For Sr0.7Ca0.3MnO2, the room-temperature ML-estimated Debye characteristic temperature is 407 kelvins.
For Ce3Ni4Au13, the room-temperature ML-estimated average atomic volume is 17.75 Å³ per atom.
For Bi2SrCo (P4/nmm), the room-temperature ML-estimated lattice constant c is 7.9 Å.
For MgMnGe2O6, the room-temperature ML-estimated band-gap energy is 3.88 eV.
For RbPTe2O7, the room-temperature ML-estimated band-gap energy is 5.03 eV.
For Sr3As3FO10 [Pca21], the room-temperature ML-estimated band-gap energy is 5.40 eV.
For LuAgS2, the room-temperature ML-estimated band-gap energy is 3.07 eV.
For Ce3TiSn5, the room-temperature ML-estimated average atomic volume is 26.9 Å³ per atom.
For Ga2Se2O, the room-temperature ML-estimated bulk modulus B is 35.3 GPa.
For LiCu2Mg2V3O12, the room-temperature ML-estimated refractive index is 2.0.
For TaCuNi6, the room-temperature ML-estimated Debye characteristic temperature is 404 kelvins.
For Nd4Mn2H5, the room-temperature ML-estimated bulk modulus B is 60 GPa.